According to ML-r2SCAN meta-GGA, Nb2SrRa3O9 in P-3m1, #164 has an electron effective mass of 1.01 m_e.
At the ML-r2SCAN+rVV10 level, Gd4K4Cs8Br3Cl21 in P2/c, #13 shows an electron effective mass of 39 m_e.
According to ML-r2SCAN meta-GGA, Ba2AcTaO6 in R-3 has an electron effective mass of 0.77 m_e.
At the ML-r2SCAN meta-GGA level, RuTa2As6O21 in P21, #4 shows an electron effective mass of 3.4 m_e.
At the ML-r2SCAN meta-GGA level, FeLaEuH6 in F-43m, #216 shows an electron effective mass of 1.34 m_e.
According to ML-r2SCAN+U, Ni3ZnCa2Sr6O15 in P-1, #2 has an electron effective mass of 4.1 m_e.
According to ML-r2SCAN+rVV10, Al2CuAgTe4 in I-42m, #121 has an electron effective mass of 0.173 m_e.
At the ML-r2SCAN+rVV10 level, CaInRbCl6 in P312, #149 shows an electron effective mass of 0.94 m_e.
At the ML-r2SCAN+rVV10 level, NaMnO2F4 in Pmn21 shows an electron effective mass of 12.7 m_e.
According to ML-r2SCAN meta-GGA, Nb3TbS6 in P63/mcm, #193 has an electron effective mass of 0.64 m_e.
According to ML-r2SCAN+rVV10, C8H8Cl3N3O4Mg2 in P-1, #2 has an electron effective mass of 9.3 m_e.
According to ML-r2SCAN meta-GGA, MoWBiKO8 in C2, #5 has an electron effective mass of 2.9 m_e.
At the ML-r2SCAN meta-GGA level, Al2GaCuO5 in P3m1, #156 shows an electron effective mass of 0.53 m_e.
At the ML-r2SCAN+U+rVV10 level, CoFe2Tl9Br15 in Pnma, #62 shows an electron effective mass of 20.2 m_e.
At the ML-r2SCAN+rVV10, without spin-orbit coupling, over all directions level, Li3DySe3 in R-3, #148 shows an electron effective mass of 0.88 m_e.
At the ML-r2SCAN+rVV10 level, CdLiRbICl3 in P2, #3 shows an electron effective mass of 0.49 m_e.
At the ML-r2SCAN+rVV10 level, HfHgF6 in P-31c, #163 shows an electron effective mass of 0.72 m_e.
At the ML-r2SCAN+U+rVV10 level, CrMgP2O7 in P21/c, #14 shows an electron effective mass of 14.5 m_e.
According to ML-r2SCAN+rVV10, ThS2 in P-3m1 has an electron effective mass of 1.24 m_e.
According to ML-r2SCAN+rVV10, Al4Ge9Sb12 in C2, #5 has an electron effective mass of 0.29 m_e.
At the ML-r2SCAN meta-GGA level, Ti2Pb3O7 in Cmc21, #36 shows an electron effective mass of 1.53 m_e.
According to ML-r2SCAN+U, CrAl2SrF8 in Cmmm, #65 has an electron effective mass of 4.3 m_e.
At the ML-r2SCAN meta-GGA level, AlSr2H7 in C2/c, #15 shows an electron effective mass of 0.95 m_e.
According to ML-r2SCAN+U, CaFe3Sb2(PO4)6 in R3 has an electron effective mass of 15.0 m_e.